crystal  space group  functional  result
GaTcF7  P2_1, monoclinic  ML-r²SCAN+rVV10  conduction-band effective mass 12.1 m_0
Cr2AgGe2P4Se10S5  Cm  ML-r²SCAN+rVV10  m_h* 2.50 m_0